Surrogate-model predictions

diamond-cubic elemental silicon (Fd-3m, no. 227), interstitial chromium diffusion, 1+ charge state by ML-r2SCAN -> migration barrier 0.8 eV
3C-carborundum, sulfur atom occupying a silicon lattice site complexed with an arsenic atom occupying a silicon lattice site by ML-estimated HSE06 -> binding energy (positive if they attract) (As_Si(+1) + S_Si(0) + e⁻ → As_Si–S_Si(0)) 0.27 eV
hexagonal lanthanum sesquioxide, interstitial manganese atom complexed with a phosphorus atom occupying a lanthanum lattice site by ML-predicted HSE06 (remark: shallow levels aren't counted) -> transition level above valence band (+3/+2) 3.35 eV
corundum aluminum(III) oxide (R-3c, no. 167), interstitial cobalt diffusion, 2+ charge state by estimated r2SCAN -> migration barrier 3.16 eV